Approximate values from a learned model for real and hypothetical materials (not simulated directly):

With ML-r²SCAN, we obtain for a neutral N vacancy in TiNbN2 [P6_3/mmc, No. 194] (N-rich) a defect formation enthalpy ΔH_f of 2.31 eV. Calculations on MgBeZn2Se4 [I-42m, No. 121] with ML-r2SCAN+rVV10 (remark: without LO-TO splitting) yield a highest Γ-point phonon frequency of 456 cm⁻¹.